Predictions of a model fitted to DFT for known or invented materials:

triclinic Cs$_{3}$Mo$_{6}$O$_{2}$(MnO$_{4}$)$_{2}$(Mn$_{2}$O$_{7}$)$_{4}$ (No. 2) was studied in ML-r2SCAN+U, where its elastic constant (C33) equals 59 GPa. Sr2Zn2InCuAu4 (C2/m) was studied in ML-r2SCAN meta-GGA, where its elastic constant (C33) equals 94 GPa. Within ML-r2SCAN meta-GGA, Ba3Pd4As4 (C2/m) is found to have an elastic constant (C33) of 118 GPa. tetragonal TiCuSn$_{5}$ (No. 123) was studied in ML-r2SCAN meta-GGA, where its elastic constant (C33) equals 93 GPa. La2IrAs2 (P63mc) was studied in ML-r2SCAN meta-GGA, where its elastic constant (C33) equals 120 GPa. Sr3MgZnSn (P-31m) was studied in ML-r2SCAN+rVV10, where its elastic constant (C33) equals 54 GPa. monoclinic Ca$_{3}$P$_{4}$S$_{13}$ (No. 15) was studied in ML-r2SCAN meta-GGA, where its elastic constant (C33) equals 45 GPa. monoclinic Zr$_{4}$IrPd$_{3}$ (No. 6) was studied in ML-r2SCAN meta-GGA, where its elastic constant (C33) equals 196 GPa. orthorhombic Se$_{2}$PtRhIn$_{4}$ (No. 38) was studied in ML-r2SCAN meta-GGA, where its elastic constant (C33) equals 115 GPa. Within ML-r2SCAN meta-GGA, rhombohedral Ca$_{3}$TiO$_{6}$ (No. 148) is found to have an elastic constant (C33) of 155 GPa. trigonal Sc$_{8}$Al$_{2}$ZnGaAg$_{4}$ (No. 156) was studied in ML-r2SCAN meta-GGA, where its elastic constant (C33) equals 159 GPa. MgZrCu2Se4S (I-42m) was studied in ML-r2SCAN meta-GGA, where its elastic constant (C33) equals 73 GPa.